# A fitted model's guesses (not calculations)

LiCa5La2In3Cu [C2/m, no. 12] was studied in ML-r2SCAN meta-GGA, where its plasma frequency equals 1.8 eV.

Within ML-r2SCAN meta-GGA, the (100) surface of CaTiO3 [Pnma] is found to have a surface energy of 1.2 J/m2.

Within ML-r2SCAN meta-GGA, VTcAs4H4 [Pmma] is found to have a shear modulus of 39 GPa.

a cubic TiN(100)/monoclinic Al2O3(100) Schottky contact, fit 2 was studied in ML-r2SCAN+rVV10 with HSE06 band edges (remark: this method failed a lab check), where its electron barrier equals 1.6 eV.

Within ML-r2SCAN+rVV10, EuHg6P16Se [P1] is found to have an estimated band gap of 0.0 eV.

Within ML-DFT (PBEsol), Ta6Sn2SbC3 [P63/mmc, no. 194] is found to have a shear modulus of 78 GPa.

the AlSnS3(0001) surface [P-31m, no. 162] was studied in ML-r2SCAN+D4, where its ionization energy equals 6.0 eV.

Within ML-r2SCAN meta-GGA, the Sc24Co2OsPd2Pt4(021) surface [C2/m, no. 12] is found to have a work function of 3.2 eV.

Within ML-r2SCAN meta-GGA, the PuPd8(001) surface [I4/mmm, no. 139] is found to have a surface energy of 1.6 J/m2.

Ba4Al2Zn3Cd12Se22 [R3] was studied in ML-HSE06 hybrid DFT, where its estimated band gap equals 2.1 eV.

Within ML-r2SCAN+rVV10, C12H14PdAu5N2 [P21/c, no. 14] is found to have a mean electron effective mass of 1.0 m_e.

non-crystalline Fe54Zr21B11C14 was studied in ML-r2SCAN meta-GGA (remark: a learned potential made the glass; the modulus is about 15% above a fully relaxed glass's), where its Young's modulus equals 144 GPa.